Crystal & Space group & Case & Theory & Remark & Result \\
\hline
amorphous Hf70Mg30 oxynitride with 41% N & - & - & ML-r²SCAN & a learned potential made the glass & static dielectric constant 20.7 \\
a-SiO$_{2}$/(Sm,Ag)O$_{x}$/a-HfO$_{2}$ (Sm:Ag = 75:25 in the interlayer) & - & - & ML-r²SCAN & a learned potential made the glass; this method failed a lab check; the HfO2 is largely crystalline & threshold voltage shift ΔV$_{th}$ -0.740 V \\
Pd$_{6}$AgNi$_{3}$Tc$_{2}$O$_{20}$ & Pn$\bar{3}$, no. 201 & - & ML-HSE & - & predicted energy band gap 0.00 eV \\
Au$_{2}$Mn$_{2}$Ca$_{2}$Ba & Immm, no. 71 & (112) slab & ML-r²SCAN & - & vacuum work function 2.90 eV \\
junction between ZnSeTe (93.75% Te) and GaSb on ZnTe(001) & - & - & ML-HSE06 + spin-orbit coupling & this method failed a lab check & electron barrier from ZnSe$_{0.0625}$Te$_{0.9375}$ into GaSb -0.49 eV \\
junction between PbHfO$_{3}$ and CaHfO$_{3}$ on BaSnO$_{3}$(001) & - & - & an ML model of a dielectric-dependent hybrid + spin-orbit coupling & this method failed a lab check & electron barrier from PbHfO$_{3}$ into CaHfO$_{3}$ 2.00 eV \\
amorphous Sc$_{0.9}$Sr$_{0.1}$O$_{1.45}$/ML MoSe$_{2}$ & - & - & ML-r²SCAN with hybrid band edges & a learned potential made the glass; this method failed a lab check & conduction-edge offset (Sc$_{0.9}$Sr$_{0.1}$O$_{1.45}$ relative to MoSe$_{2}$) 2.72 eV \\
La2NiSrS5 & Cmc21 & - & ML-HSE & - & predicted energy band gap 1.24 eV \\
junction between AlGaN (25% Al) and InGaN (12.5% In) on ZnO(0001) & - & - & ML-HSE06 + spin-orbit coupling & this method failed a lab check & hole barrier from Al$_{0.25}$Ga$_{0.75}$N into In$_{0.125}$Ga$_{0.875}$N -0.23 eV \\
Gd$_{2}$SO$_{6}$ & C2/c, no. 15 & temp. 300 K & ML-r²SCAN & - & monoisotopic lattice thermal conductivity 3.4 W m-1 K-1 \\
Pd$_{4}$Ti$_{2}$ZrP$_{4}$ & Pm, no. 6 & - & ML-r²SCAN & - & predicted energy band gap 0.00 eV \\
Sc2Zn19In2 & Cmmm & - & ML-HSE & - & predicted energy band gap 0.00 eV \\